{"formula": "C4H7AgN2O3", "sg": "C2221", "case": "(501) surface, from the bulk band edges", "xc": "ML-r2SCAN+rVV10", "ionisation energy [eV]": 5.73}